Estimates, from a fitted model

Columns: ML-estimated band-gap energy [eV]; ML-estimated thermal conductivity [W m⁻¹ K⁻¹]; ML-estimated average atomic volume [Å³]
Ba₂SmAl₀.₀₅In₀.₉₅Se₅ | 2.24, 0.67, 29.8
Rb2PdBr0.41Cl3.59 | 1.87, 0.96, 32.5
Ba2BiAlTe5 | 1.15, 0.458, 35.6
AsCoNaO4 | 3.13, 2.81, 13.01
Ba2.7Ca0.3Tm2O5Cl2 | 5.31, 1.58, 19.50
Sr₀.₉₈V₀.₀₂HI | 3.36, 1.46, 26.8
LiLa(CO3)2 | 6.66, 2.41, 11.38
RbSmCdTe3 (space group Cmcm) | 1.75, 0.76, 36.1
Mn₄Ta₁.₅Nb₀.₅O₉ | 3.05, 2.72, 11.65
SrNaB₅O₉ (space group P2₁/c) | 4.85, 2.39, 11.20
TlSb2S4Cl | 1.86, 0.71, 25.9
Sr₂LaReO₆ | 0.79, 1.83, 14.50
BaAl₁.₉₆Ga₀.₀₄GeSe₆ | 2.53, 0.67, 26.7
Co₃Ho₃O₁₂TiZn | 1.91, 2.13, 11.14
CdHg₃(OCl₂)₂ | 2.71, 0.58, 22.3
Si₂SF₆ | 6.97, 2.83, 16.91
RbSmSiO₄ (space group P2₁/m) | 6.44, 1.62, 15.06
K₀.₂Na₁.₈ZnGe₂S₆ (space group Cc) | 3.00, 1.18, 23.3
Cs₀.₉₅Cd₀.₀₅HgSbS₃ | 2.25, 0.416, 29.3
Ni₀.₉In₀.₁O | 3.45, 9.7, 9.60
PbTe₀.₄₅Ni₀.₀₇Se₀.₂₈S₀.₂ | 0.37, 0.61, 29.4
Sb₂TeO₆ | 3.40, 2.56, 14.06
Cs₃Bi₂Br₈.₅₅Cl₀.₄₅ (space group P3̄m1) | 2.58, 0.213, 38.5
Na₂Bi₂GeTe₆ | 0.47, 0.448, 32.4